Estimates, from a fitted model

The ML-estimated formation enthalpy of Sr4GaBr2N3 takes the value -1.31 eV/atom. The ML-estimated formation enthalpy of LaFe$_2$ takes the value 0.03 eV/atom.